{"formula": "Ga3Fe4V", "sg": "Fmmm", "xc": "ML-r2SCAN meta-GGA", "plasma frequency [eV]": 2.54}
{"formula": "PdSeO3", "sg": "P21/m", "case": "substitutional bismuth on the oxygen site", "xc": "ML-r2SCAN+rVV10 with HSE06 band edges", "remark": "further charges may be stable", "transition level above valence band (0/-1) [eV]": 1.66}
{"formula": "RhSbTe", "sg": "Pmn21", "xc": "ML-HSE06 hybrid DFT", "estimated band gap [eV]": 0.00}
{"formula": "Ga2Hf5Si", "sg": "I4/mcm", "xc": "ML-r2SCAN meta-GGA", "bulk modulus [GPa]": 130}
{"formula": "TaGe2(10-10)/Ti2O(0001) stack", "xc": "ML-r2SCAN+rVV10", "remark": "this method failed a lab check", "work of separation [J/m²]": 4.16}
{"formula": "CuRu2Mo(1 1 1) surface", "sg": "Fm-3m", "xc": "ML-r2SCAN meta-GGA", "surface energy [J/m²]": 2.65}
{"formula": "Pd17Hg2La3Sr2", "sg": "P-62m", "xc": "ML-r2SCAN meta-GGA", "formation energy [eV per atom]": -0.62}
{"formula": "Al3ScC3(10-11) surface", "sg": "R3m", "case": "from the bulk band edges", "xc": "ML-HSE06 hybrid DFT", "ionization energy [eV]": 3.99}
{"formula": "Ta6Si3SnSb2O28", "sg": "P21/m", "case": "tin vacancy, at the chemical potential limit most favorable to the defect", "xc": "ML-r2SCAN with HSE06 band edges", "remark": "further charges may be stable", "formation energy with Fermi level in mid gap [eV]": 5.08}
{"formula": "KRhTeO6", "sg": "P312", "xc": "ML-r2SCAN meta-GGA", "electronic permittivity by r2SCAN": 5.32}
{"formula": "Al9GaAs12Ir6Pd9", "sg": "Pm", "xc": "ML-r2SCAN meta-GGA", "estimated band gap [eV]": 0.00}
{"formula": "amorphous SiO2/HfO2 interface modified by a layer of actinium oxide", "xc": "ML-r2SCAN meta-GGA", "remark": "a learned potential made the glass; this method failed a lab check; the HfO2 is largely crystalline", "threshold shift [V]": -0.599}
{"formula": "Ba3As2O8(01-12)/MgF2(100) stack", "xc": "ML-r2SCAN+rVV10", "remark": "this method failed a lab check", "work of separation [J/m²]": 0.80}
{"formula": "MgKCsBr4", "sg": "P21/m", "case": "substitutional oxygen on the bromine site", "xc": "ML-r2SCAN+rVV10 with HSE06 band edges", "remark": "further charges may be stable", "transition level above valence band (0/-1) [eV]": 2.05}
{"formula": "Sn3TlP3O14", "sg": "C2221", "case": "interstitial lithium", "xc": "ML-HSE06 hybrid DFT", "remark": "further charges may be stable", "transition level above valence band (+1/0) [eV]": 4.02}
{"formula": "FeNi(101)/ScAl3(110) stack", "xc": "ML-r2SCAN+rVV10", "remark": "this method failed a lab check", "work of separation [J/m²]": 3.40}
{"formula": "MgF2(110)/PbS(100) interface", "xc": "ML-r2SCAN+rVV10 with HSE06 band edges", "valence offset (film less substrate) [eV]": -6.50}
{"formula": "crystalline Zr3TaN4/amorphous SiO2", "xc": "ML-r2SCAN meta-GGA", "remark": "a learned potential made the glass", "unrelaxed work of separation [J/m²]": 0.50}
{"formula": "InNaTe(1 1 0) surface", "sg": "I41md", "xc": "ML-r2SCAN meta-GGA", "adsorption energy of Cl by r2SCAN [eV]": -0.92}
{"formula": "Ga25Ag5Te2S38", "sg": "C2", "xc": "ML-HSE06 hybrid DFT", "estimated band gap [eV]": 2.16}
{"formula": "PuZr3SnBi2O14", "sg": "P-1", "case": "O migration by the vacancy mechanism, charge: -2, path: the easiest", "xc": "ML-r2SCAN on a learned potential's paths", "migration barrier [eV]": 0.80}
{"formula": "C8H6Cl2CuN2", "sg": "C2/m", "xc": "ML-r2SCAN+rVV10", "bulk modulus [GPa]": 18.5}
{"formula": "SrPTe3", "sg": "P21/c", "case": "tellurium vacancy, at the chemical potential limit most favorable to the defect", "xc": "ML-r2SCAN+rVV10 with HSE06 band edges", "remark": "further charges may be stable", "formation energy with Fermi level in mid gap [eV]": 0.59}
{"formula": "amorphous W–Si–Ta–O (13.8 at.% W, 7.2 at.% Si, 6.6 at.% Ta and 72.4 at.% O)", "xc": "ML-r2SCAN with HSE06's shift", "remark": "a learned potential made the glass; this method failed a lab check", "estimated Tauc gap [eV]": 4.19}
{"formula": "KScHBP2O9", "sg": "P-1", "xc": "ML-HSE06 hybrid DFT", "estimated band gap [eV]": 7.21}
{"formula": "Sn0.125Ge0.875/Ge0.375Si0.625 heterojunction on a (001) Si0.28125Ge0.71875 substrate", "xc": "ML-HSE06+SOC", "remark": "this method failed a lab check", "hole barrier from the first layer into the second [eV]": 0.75}
{"formula": "NiZnP4O12", "sg": "C2/c", "case": "calculated at 300 K", "xc": "ML-r2SCAN+U", "isotopically pure lattice thermal conductivity [W/(m K)]": 1.93}
{"formula": "BeIn2S4", "sg": "P-42m", "xc": "ML-HSE06 hybrid DFT", "estimated band gap [eV]": 2.73}
{"formula": "Ag2BiGe2TaO3F12", "sg": "Cc", "xc": "ML-r2SCANh", "formation energy [eV per atom]": -2.46}
{"formula": "Li2Ge(1 1 0) surface", "sg": "Fm-3m", "xc": "ML-r2SCAN+rVV10", "work function [eV]": 3.64}
{"formula": "CoHf2(1 0 1) surface", "sg": "I4/mcm", "xc": "ML-r2SCAN meta-GGA", "surface energy [J/m²]": 2.08}
{"formula": "ScGa3O6", "sg": "R-3", "xc": "ML-r2SCAN meta-GGA", "mean linear thermal expansion at 300 K [ppm/K]": 7.4}